orthorhombic iron cobalt oxide (Fe₃CoO₆) [Cmc2₁] / ML-r²SCAN+U / c-axis hole effective mass: 3.1 mₑ
tetragonal Cs₂₄K₇Rb₁₆NaP₁₆ [I4₁/amd] / ML-r²SCAN+rVV10 / c-axis hole effective mass: 3.3 mₑ